{"compound": "Br6 Cd1 Sn1 Tl2", "space_group": "R3", "method": "ML-r2SCAN+rVV10", "average electron effective mass [m_e]": 0.6}